These calculated values have been blurred a little, so none is exact.

With approximate HSE06, the impurity segregation energy (interface minus bulk GaN) for In0.25Ga0.75N on (0001) GaN with Sb substitution for N at the interface (2.85·10¹⁴ at./cm²) is -0.6 eV.
The predicted solute segregation energy ΔE_seg referenced to a bulk-like site in Si for Bi incorporated on Ge or Si sites at the boundary between the Ge layer and the underlying Si(111) (1.95·10¹⁴ at./cm²), using approximate r²SCAN, is about 0.01 eV.
Approximate r²SCAN puts the impurity segregation energy (interface minus bulk GaAs) for nitrogen sitting on arsenic or phosphorus sites where the In0.5Ga0.5P layer meets the underlying GaAs(001) (0.78·10¹⁴ at./cm²) at about -0.19 eV.
With approximate r²SCAN, the solute segregation energy ΔE_seg referenced to a bulk-like site in Ge for Al incorporated on Ge or Si sites at the boundary between the Ge layer and the underlying Si(111) (1.95·10¹⁴ at./cm²) is 0.11 eV.
The approximate r²SCAN prediction for the impurity segregation energy (interface minus bulk In0.5Ga0.5As) of In0.5Al0.5As on (001) In0.5Ga0.5As with N substitution for As at the interface (1.44·10¹⁴ at./cm²) is -0.7 eV.
The approximate HSE06 data give the solute segregation energy ΔE_seg referenced to a bulk-like site in Si for the Si-on-Si0.75Ge0.25(001) heterojunction with B incorporated on an interfacial Ge or Si lattice site (1.66·10¹⁴ at./cm²) (remark: the alloy is an ordered stand-in) as -0.05 eV.
The approximate r²SCAN impurity segregation energy (interface minus bulk In0.5Ga0.5As) for zinc sitting on gallium or indium sites where the In0.5Ga0.5As layer meets the underlying InP(001) (0.72·10¹⁴ at./cm²) is about 0.16 eV.
For Pb incorporated on Ge or Si sites at the boundary between the Ge layer and the underlying Si(111) (1.95·10¹⁴ at./cm²), we find the approximate HSE06 solute segregation energy ΔE_seg referenced to a bulk-like site in Si to be about -0.05 eV.
